Calculated results with some random noise added

ZrSiO4 in I41/amd, vacancy left by a missing O atom as a nearest neighbour of substitutional La on the Zr site by approximate HSE06 => transition level above valence band (-1/-2) 6.28 eV
wurtzite GaN, 1NN complex of Sc substituting for Ga with a single Mg atom replacing Ga by approximate HSE06 => 0/-1 level relative to the VBM 0.17 eV
zinc-blende GaSb, Sb vacancy by approximate HSE06 (remark: v_Sb(-1) can rearrange into a lower defect; v_Sb can rearrange into a lower defect) => +1/-1 ionization level above the VBM 0.09 eV
beta-Ga2O3 in C2/m, complex of Ti at a Ga site and a Zn atom occupying a Ga site by approximate HSE06 => transition level above valence band (+1/0) 0.98 eV
cubic Sc2O3, O vacancy by approximate HSE06 => (+1/0) level measured from the valence band maximum 4.35 eV
α-Al2O3, Ge on Al's site next to Zr on Al's site by approximate HSE06 => 0/-1 charge-state transition energy above the VBM 6.38 eV
zinc-blende ZnS, Cl on S's site next to Cl on S's site by approximate HSE06 (remark: the host may rearrange around Cl_S–Cl_S(0)) => ε(+2/0) − E_V 2.79 eV
zinc-blende ZnSe, Al on the Zn sublattice with the Se vacancy as its nearest neighbour by approximate HSE06 (remark: the host may rearrange around Al_Zn–v_Se(-1)) => transition level above valence band (+1/-1) 1.95 eV